Surrogate-model predictions

Crystal, Method, Remark, Result
rock salt-type TiN (001) covered by TiAl (101), ML-estimated r²SCAN+rVV10, "this method has passed no lab check, and failed one on pairs that react", separation work 2.05 J/m^2
Fm-3m HoAs(100) on Pm-3m HfIr3(100), ML-estimated r²SCAN+rVV10, -, ideal work of separation (W_sep) 3.78 J/m^2